In place of calculations or measurements, all entries below give a machine-learned model's estimate of what the named method would yield. Some random noise has been added.

The E$_{b}$ for neutral pair from neutral constituents (positive if bound) that estimated HSE06 assigns to the Mn-Ta pair ($\mathrm{Mn_{Si}}$–$\mathrm{Ta_{Si}}$) in zinc-blende Si$_{0.5}$Ge$_{0.5}$ (alloy with ordered site occupancy) is 0.9 eV.
We report the estimated HSE06 total complex binding energy (summed formation energies of the neutral constituents minus that of the neutral cluster) for a vacancy decorated with two Sn and two Zn on adjacent substitutional sites in Ge as about 3.47 eV.
We report the estimated HSE06 binding energy (positive if they attract) (between neutral defects) for the Pd-Mo pair (Pd$_{\mathrm{Si}}$–Mo$_{\mathrm{Si}}$) in diamond cubic Si as 0.5 eV.
Estimated HSE06 | a substitutional Br impurity paired with a substitutional Br impurity in diamond cubic Si (Fd-3m) | binding energy of the complex for neutral pair from neutral constituents (isolated defects minus complex) | 2.55 eV
The estimated HSE06 functional places the interstitial trapping energy (energy before capture minus energy after, neutral charge states throughout) for the vanadium interstitial bound to a monovacancy with one Te substituted in its first shell in diamond cubic silicon at 3.2 eV.
We report the estimated HSE06 capture energy (drop in energy on adding one neutral interstitial to the neutral cluster) for an extra Hf atom between lattice sites held at the dopant-decorated vacancy As3V in elemental silicon as about 2.7 eV.
In the estimated HSE06 description of barium substituting for silicon neighboring oxygen substituting for germanium in zinc-blende SiGe (chemically ordered alloy), the Eb for neutral defects (positive if bound) is about 4.0 eV.
This section concerns the Ti_i defect held at a monovacancy with two Ga substituted in its first shell in diamond-cubic Ge (Fd-3m) (remark: all defects neutral), whose interstitial-to-cluster binding energy in estimated HSE06 is 2.3 eV.
The pair binding energy for neutral defects (energy released on pairing) obtained with estimated HSE06 for a complex of an yttrium atom occupying a germanium lattice site and a vanadium interstitial in zincblende Si0.5Ge0.5 (an ordered alloy) is 2.2 eV.
Estimated HSE06 puts the stepwise interstitial binding energy for Ti at an interstitial site attached to the vacancy-centred SnV cluster in Ge (remark: all defects neutral) at about 2.6 eV.
Result for the Ge_{Si}-Ag_{Si} complex in diamond cubic Si (Fd-3m), estimated HSE06 level, E_bind (positive means attraction) for neutral defects: about 0.02 eV.
The table lists the estimated HSE06 attachment energy (one extra neutral interstitial joining a neutral cluster, positive if bound) for Ti at an interstitial site held at a monovacancy with four B substituted in its first shell in germanium (Ge) as 4.3 eV.
The short answer is that the estimated HSE06 cumulative binding energy for the In2CV complex in diamond cubic Si (Fd-3m) (remark: all defects neutral) is about 3.87 eV.
The short answer is that the estimated HSE06 binding energy (positive if they attract) (between neutral defects) for the Ag_i–Zn_Ge complex in zinc-blende SiGe (an ordered alloy) is 1.67 eV.
The estimated HSE06 binding energy of the complex (neutral pair from neutral constituents, energy cost of separating the pair) for the complex formed by a Mg substitutional and a Ru substitutional (Mg$_{Ge}$–Ru$_{Ge}$) in diamond-cubic germanium is 0.7 eV.
